Estimates from a network trained on simulations for possibly hypothetical materials (not calculations).

Sn3CuCa in I4mm, tetragonal, (001) face by ML-r2SCAN+rVV10 => surface energy 0.65 J/m2
SnPd5Ga in P4/mmm, tetragonal, (112) face by ML-r2SCAN => surface energy 1.28 J/m2